Within ML-G0W0 with spin-orbit coupling, ScCl3 in R-3c is found to have a predicted band gap of 6.0 eV.
HfB12 in Fm-3m was studied in ML-PBEsol with spin–orbit coupling, where its resistivity at 300 K equals 21 μΩ cm.
BaReF6 in R-3 was studied in ML-r²SCAN, where its hole mass equals 26 m_e.
NiBa on amorphous Al2O3 was studied in ML-r²SCAN (remark: a learned potential made the glass), where its unrelaxed work of separation equals 1.8 J/m².
amorphous Se53Al33Hf14 was studied in ML-r2SCAN with HSE06's shift (remark: a learned potential made the glass; this method failed a lab check), where its predicted Tauc gap equals 2.6 eV.
SrSiOTe2 in C2/m was studied in ML-r²SCAN, where its energy of formation equals -1.6 eV per atom.
amorphous Fe87B11Co2 was studied in ML-r²SCAN (remark: a learned potential made the glass; the modulus is about 15% above a fully relaxed glass's), where its Young's modulus equals 157 GPa.
Within ML-r²SCAN, amorphous Si0.37Ti0.34Y0.23Al0.06O1.03N0.55 (remark: a learned potential made the glass) is found to have a formation energy of -2.5 eV/atom.
Within ML-r²SCAN, the (20-21) facet of LaSi3Pt2 in P6/mmm is found to have a work function of 4.0 eV.
the strontium stannate/K0.5Ag0.5NbO3 interface, coherently strained to (001)-oriented AgTaO3 was studied in an ML model of a dielectric-dependent hybrid with spin–orbit coupling (remark: this method failed a lab check), where its electron barrier from the first layer into the second equals -1.0 eV.
Within ML-r²SCAN, the (101) facet of LaRu2Al10 in Cmcm is found to have a surface energy of 1.5 J/m².
Within ML-r²SCAN, Li4HfSe4 in I-42m is found to have a predicted band gap of 3.5 eV.